Zr₄Tc (space group I4/m) by ML-r2SCAN => predicted E_gap 0.00 eV
C₁₂H₁₁CuIrN₃O (space group P-1) by ML-r²SCAN+rVV10 => predicted E_gap 1.67 eV
Rh7GaSi2 (space group I4/mmm) by ML-r2SCAN => predicted E_gap 0.00 eV
Ba₂SnS₄ (space group P2₁/m) by ML-r²SCAN+rVV10 => predicted E_gap 2.53 eV